Estimates for ideal, clean interfaces

With surrogate r2SCAN+rVV10, we obtain for Sr3SiO(100)/Cu2O(110) a separation work of 2.22 J m⁻².
With surrogate r2SCAN+rVV10, we obtain for hexagonal La(0001)/NbP(001) a separation work of 3.16 J m⁻².